Machine-learning estimates, not calculations

surrogate r2SCAN+rVV10 predicts that cubic NdSe (100) on a tetragonal NbTe4 (100) substrate has a work of separation of 1.06 J/m².
surrogate r2SCAN+rVV10 predicts that WC-type ZrTe (10-10) on a hexagonal Co (0001) substrate has a work of separation of 1.45 J/m².
surrogate r2SCAN+rVV10 predicts that hexagonal Ti2InN (10-10) on a cubic Fe (110) substrate has a work of separation of 2.53 J/m².
surrogate r2SCAN+rVV10 gives cubic Ir (111) on a cubic RuSi (100) substrate (remark: this method failed a lab check: work of separation) a work of separation of 4.46 J/m².
surrogate r2SCAN+rVV10 predicts that hexagonal C (0001) on a CaCu5-type YCo5 (0001) substrate has a work of separation of 1.13 J/m².
surrogate r2SCAN+rVV10 gives P63/mmc Hf(10-10) on Pmn21 AgCu2PS4(110) (remark: this method failed a lab check: work of separation) a work of separation of 2.78 J/m².
surrogate r2SCAN+rVV10 predicts that cubic HfC (100) on an orthorhombic Ca2Sn (100) substrate (remark: this method failed a lab check: work of separation) has a work of separation of 0.98 J/m².
surrogate r2SCAN+rVV10 predicts that tetragonal Zr2Ni (110) on a hexagonal BN (0001) substrate (remark: this method failed a lab check: work of separation) has a work of separation of 0.67 J/m².
surrogate r2SCAN+rVV10 predicts that cubic ThN (100) on a tetragonal AuI (001) substrate (remark: this method failed a lab check: work of separation) has a work of separation of 1.08 J/m².
surrogate r2SCAN+rVV10 gives monoclinic NbSb2 (10-1) on a Td-WTe2 (001) substrate a work of separation of 0.32 J/m².
surrogate r2SCAN+rVV10 gives I4/mmm WSi2(001) on Fm-3m KBr(110) (remark: this method failed a lab check: work of separation) a work of separation of 0.4 J/m².
surrogate r2SCAN+rVV10 predicts that hexagonal HfB2 (10-11) on a bcc W (110) substrate has a work of separation of 4.95 J/m².